Estimates for ideal, clean interfaces

With ML-estimated r2SCAN+rVV10, we obtain for Mo(100) (Im-3m)/MnPt(001) (P4/mmm) a work of separation of 4.34 J/m².